These calculated values have been blurred a little, so none is exact.

Method: approximate r²SCAN; property: metastable (-/2-) CTL above the VBM; structure: a substitutional magnesium dopant adjacent to a substitutional sulfur dopant in C (carbon) (Fd-3m); value: 4.52 eV.
The short answer is that the approximate PBE0 binding energy Eb for (F_O-V_O)••• from F_O• + V_O•• (> 0 is attractive) for fluorine incorporated on the oxygen sublattice adjacent to an oxygen-site vacancy in monoclinic zirconia (P2₁/c) is about -0.53 eV.
Within approximate HSE06, the binding energy Eb for (Al_Hf-Al_Hf)′′ from Al_Hf′ + Al_Hf′ (> 0 is attractive) for aluminum incorporated on the hafnium sublattice adjacent to aluminum incorporated on the hafnium sublattice in baddeleyite-type hafnium oxide comes to about -0.3 eV.
In the case of gallium incorporated on the silicon sublattice adjacent to an interstitial sodium atom in α-quartz silica, the (+/0) CTL above the VBM from approximate r²SCAN is about -0.1 eV.
Checked the approximate HSE06 metastable (-/2-) CTL above the VBM for hafnium incorporated on the lanthanum sublattice adjacent to an oxygen-site vacancy in hexagonal lanthanum oxide and got 4.55 eV.
For the ΔEc (top layer relative to the bottom layer) for a HfS₃/GaS heterobilayer, the approximate r2SCAN+rVV10 with HSE06 band edges value is -1.06 eV.
Result for tungsten incorporated on the indium sublattice adjacent to an interstitial hydrogen atom in InGaZnO₄ (IGZO) (P2/m, an ordered alloy), approximate HSE06 level, binding energy Eb for neutral pair from neutral constituents (> 0 is attractive): about -0.15 eV.
For Bi in place of As or P at the interface of In0.5Ga0.5As on InP(001) (1.43×10¹⁴ per cm²), the approximate r²SCAN shift in band alignment of In₀.₅Ga₀.₅As with respect to InP is about -0.03 eV.
System: P-3m1 Ti2O(01-11) on Pmc21 AlInN2(100) [wurtzite (11-20)] (remark: this method failed a lab check: a barrier's change between two metals on one substrate); functional: approximate r2SCAN+rVV10 with HSE06 band edges; ΦBp: 2.35 eV.
When a GaAs/AlAs₀.₅P₀.₅ heterostructure, pseudomorphic on GaAs(110) is treated with approximate HSE06 + spin-orbit coupling, the ΔEc (second layer relative to the first layer) is 0.0 eV.
The value we adopt for the approximate r2SCAN (VASP, relaxed) segregation energy with respect to a bulk site of indium replacing silicon at site 2 (surrounded by 5 Ti and 2 Si) in atomic plane 1 of sample 9 of an amorphous Ti₀.₅₀Si₀.₅₀ contact on silicon is -0.66 eV.
For Sb substituting for Si in plane 4 (site 3, 4 Si neighbors) at the a-Ni₀.₅₀Si₀.₅₀/Si interface, sample 4, we find the approximate r2SCAN (VASP, unrelaxed, k points: 4, spin orbit: False) segregation energy with respect to a bulk site to be about -0.4 eV.
Approximate HSE06 interfacial segregation energy relative to bulk Si₀.₅Ge₀.₅ for Be_Ge or Be_Si at the Si₀.₅Ge₀.₅/Ge(001) heterointerface (1.55×10¹⁴ per cm²) (remark: the alloy is an ordered stand-in): about -0.5 eV.
In the approximate HSE06 description of substitutional Mn on the Al, Ga or In site at the In₀.₅Al₀.₅As/In₀.₅Ga₀.₅As(001) heterointerface (1.44×10¹⁴ per cm²), the partition energy in In₀.₅Al₀.₅As relative to In₀.₅Ga₀.₅As is 0.0 eV.
The approximate r²SCAN number for the solute segregation energy ΔE_seg referenced to a bulk-like site in Ge of GaAs on Ge(001) with Se incorporated on Ge sites at the interface (1.55×10¹⁴ per cm²) is about -0.34 eV.
